Neural-network predictions

ML-DFT-r2SCAN run on crystalline ScTiN2 on amorphous ZrO2 with 7 O/nm² between them (remark: a learned potential made the glass; this method failed a lab check) finished: effective work function = 3.57 eV
ML-r²SCAN+rVV10 run on NiPSbSr₂ (Cmc2₁) finished: plasma frequency = 2.73 eV
ML-r²SCAN+rVV10 run on Cmcm YGe3(010) on P63/mmc Ti(10-10) (remark: this method failed a lab check) finished: work of separation = 4.51 J/m²
ML-r²SCAN+rVV10 run on Ca₁₅Ge₄S₁₆Se₁₂Sr₆ (Ibam) finished: mean electron effective mass = 0.72 electron masses
an ML model of a learned potential run on glassy gallium-silicon-arsenic-sulfur (8 at.% Ga, 4 at.% Si, 8 at.% As and 80 at.% S) finished: density = 2.31 g/cm³
ML-DFT-r2SCAN run on IrMgO₆Ti (P-42₁c) finished: bulk modulus = 178 GPa
ML-r²SCAN+rVV10 run on glassy germanium-arsenic-tellurium-selenium (30 at.% Ge, 20 at.% As, 17 at.% Te and 33 at.% Se) (remark: a learned potential made the glass) finished: density = 4.78 g/cm³
ML-DFT-r2SCAN run on Pd₆Sc₅Sr (113) (P4/mmm) finished: work function = 3.15 eV
ML-r²SCAN, quasi-harmonic to first order run on IrSc (Pm-3m) finished: mean linear thermal expansion at 300 K by r2SCAN = 7.7 10⁻⁶/K
ML-r²SCAN+rVV10 run on cubic CdSe(110)/cubic Cs₂PbCl₆(110) (remark: this method failed a lab check) finished: work of separation = 0.34 J/m²
ML-DFT-r2SCAN run on Ag₂Se₃Ti (C2/m) finished: bulk modulus = 50.5 GPa
ML-DFT-HSE06 run on Li₁₄O₁₄Rb₂Zr₃ (Immm) finished: electronic permittivity = 3.04